Values estimated by a neural network for possibly hypothetical materials:

With ML-r2SCAN+rVV10, we obtain for a film of Nb(110) on ThO2(110) (fluorite type) (remark: this method failed a lab check) a reversible work per unit area to separate the interface into two free surfaces of 1.5 J/m^2.
Calculations on a film of Rh(111) on HfSi2(101) (C49 type) with ML-r2SCAN+rVV10 (remark: this method failed a lab check) yield a reversible work per unit area to separate the interface into two free surfaces of 4.7 J/m^2.
Calculations on RuAl(110) on ScPO4(100) (zircon structure) with ML-r2SCAN+rVV10 (remark: this method failed a lab check) yield a reversible work per unit area to separate the interface into two free surfaces of 0.8 J/m^2.
Calculations on Sb(0001) on TiB(101) (FeB structure) with ML-r2SCAN+rVV10 (remark: this method failed a lab check) yield a reversible work per unit area to separate the interface into two free surfaces of 1.6 J/m^2.
With ML-r2SCAN+rVV10, we obtain for a film of Tl(0001) on BeAl2O4(100) (olivine type) (remark: this method failed a lab check) a reversible work per unit area to separate the interface into two free surfaces of 0.9 J/m^2.
With ML-r2SCAN+rVV10, we obtain for Cu3Au(111) on YPO4(100) (zircon structure) (remark: this method failed a lab check) a reversible work per unit area to separate the interface into two free surfaces of 0.7 J/m^2.
Calculations on a film of In(101) on V-terminated VB2(0001) (aluminium diboride type) with ML-r2SCAN+rVV10 (remark: this method failed a lab check) yield a reversible work per unit area to separate the interface into two free surfaces of 3.2 J/m^2.
Calculations on a film of Ru(0001) on BaF2(111) (fluorite type) with ML-r2SCAN+rVV10 (remark: this method failed a lab check) yield a reversible work per unit area to separate the interface into two free surfaces of 0.6 J/m^2.
With ML-r2SCAN+rVV10, we obtain for a film of Ag(111) on Li2O(111) (antifluorite type) (remark: this method failed a lab check) a reversible work per unit area to separate the interface into two free surfaces of 0.6 J/m^2.
Calculations on Ta(110) on Nb2O5(110) (B-type pentoxide structure) with ML-r2SCAN+rVV10 (remark: this method failed a lab check) yield a reversible work per unit area to separate the interface into two free surfaces of 2.7 J/m^2.
Calculations on a film of Mo(110) on KCl(001) (rock salt type) with ML-r2SCAN+rVV10 (remark: this method failed a lab check) yield a reversible work per unit area to separate the interface into two free surfaces of 0.4 J/m^2.
Calculations on a film of Ti(0001) on TiN(110) (rock salt type) with ML-r2SCAN+rVV10 (remark: this method failed a lab check) yield a reversible work per unit area to separate the interface into two free surfaces of 4.6 J/m^2.
Calculations on a film of Hf(0001) on TiN(001) (rock salt type) with ML-r2SCAN+rVV10 (remark: this method failed a lab check) yield a reversible work per unit area to separate the interface into two free surfaces of 3.0 J/m^2.
With ML-r2SCAN+rVV10, we obtain for a film of Pt3Sn(111) on SnO2-terminated BaSnO3(001) (cubic perovskite type) (remark: this method failed a lab check) a reversible work per unit area to separate the interface into two free surfaces of 1.6 J/m^2.
Calculations on a film of Rh(111) on InTaO4(−111) (wolframite type) with ML-r2SCAN+rVV10 (remark: this method failed a lab check) yield a reversible work per unit area to separate the interface into two free surfaces of 1.5 J/m^2.
With ML-r2SCAN+rVV10, we obtain for a film of CuPd(110) on N-terminated Ta2N(−12−11) (ε-Fe2N type) (remark: this method failed a lab check) a reversible work per unit area to separate the interface into two free surfaces of 3.4 J/m^2.
Calculations on Ni(001) on ZrN(110) (rock salt structure) with ML-r2SCAN+rVV10 (remark: this method failed a lab check) yield a reversible work per unit area to separate the interface into two free surfaces of 3.7 J/m^2.
Calculations on a film of Os(0001) on C(0001) (graphite structure) with ML-r2SCAN+rVV10 (remark: this method failed a lab check) yield a reversible work per unit area to separate the interface into two free surfaces of 0.6 J/m^2.
Calculations on a film of Li(110) on KCl(001) (rock salt type) with ML-r2SCAN+rVV10 (remark: this method failed a lab check) yield a reversible work per unit area to separate the interface into two free surfaces of 0.2 J/m^2.
With ML-r2SCAN+rVV10, we obtain for a film of Hf(0001) on HfN(110) (rock salt type) (remark: this method failed a lab check) a reversible work per unit area to separate the interface into two free surfaces of 4.1 J/m^2.
Calculations on RuAl(110) on Nb2C(01−12) (anti-CdI2 structure) with ML-r2SCAN+rVV10 (remark: this method failed a lab check) yield a reversible work per unit area to separate the interface into two free surfaces of 3.8 J/m^2.
Calculations on a film of Cu3Au(111) on C(111) (diamond structure) with ML-r2SCAN+rVV10 (remark: this method failed a lab check) yield a reversible work per unit area to separate the interface into two free surfaces of 1.2 J/m^2.
Calculations on Cu(001) on MgCO3(10−14) (calcite structure) with ML-r2SCAN+rVV10 (remark: this method failed a lab check) yield a reversible work per unit area to separate the interface into two free surfaces of 0.5 J/m^2.
Calculations on a film of K(110) on LaScO3(001) (orthorhombic perovskite type) with ML-r2SCAN+rVV10 (remark: this method failed a lab check) yield a reversible work per unit area to separate the interface into two free surfaces of 0.4 J/m^2.
Calculations on a film of CoAl(110) on AlN(10−10) (wurtzite type) with ML-r2SCAN+rVV10 (remark: this method failed a lab check) yield a reversible work per unit area to separate the interface into two free surfaces of 2.4 J/m^2.
With ML-r2SCAN+rVV10, we obtain for a film of Rh(001) on Ru-terminated RuSi(111) (caesium chloride type) (remark: this method failed a lab check) a reversible work per unit area to separate the interface into two free surfaces of 4.6 J/m^2.
With ML-r2SCAN+rVV10, we obtain for a film of RuAl(110) on B2O3(01−11) (trigonal boria type) (remark: this method failed a lab check) a reversible work per unit area to separate the interface into two free surfaces of 0.5 J/m^2.
With ML-r2SCAN+rVV10, we obtain for CuZn(110) on CaSnO3(001) (orthorhombic perovskite structure) (remark: this method failed a lab check) a reversible work per unit area to separate the interface into two free surfaces of 1.4 J/m^2.
With ML-r2SCAN+rVV10, we obtain for a film of K(110) on TiO2-terminated BaTiO3(001) (cubic perovskite type) (remark: this method failed a lab check) a reversible work per unit area to separate the interface into two free surfaces of 1.2 J/m^2.
Calculations on Cd(0001) on SiO2(111) (α-cristobalite structure) with ML-r2SCAN+rVV10 (remark: this method failed a lab check) yield a reversible work per unit area to separate the interface into two free surfaces of 0.4 J/m^2.
With ML-r2SCAN+rVV10, we obtain for a film of Au(001) on TiC(110) (rock salt type) (remark: this method failed a lab check) a reversible work per unit area to separate the interface into two free surfaces of 2.9 J/m^2.
Calculations on a film of Cu(111) on VSi2(0001) (C40 type) with ML-r2SCAN+rVV10 (remark: this method failed a lab check) yield a reversible work per unit area to separate the interface into two free surfaces of 3.3 J/m^2.